Surrogate-model predictions (not first-principles results)

Li4CuAt5 (space group R3m) | ML-r2SCAN+rVV10 | longitudinal sound velocity: 2.23 km s⁻¹
BaNb$_{2}$O$_{4}$ (space group P2$_{1}$/c) | ML-r2SCAN+U | longitudinal sound velocity: 6.10 km s⁻¹
Ca$_{4}$IrTaO$_{8}$ (space group Cmmm) | ML-r2SCAN+U | longitudinal sound velocity: 6.03 km s⁻¹
C$_{6}$H$_{8}$BaO$_{10}$S$_{2}$ (space group P$\bar{1}$) | ML-r2SCAN+rVV10 | longitudinal sound velocity: 4.27 km s⁻¹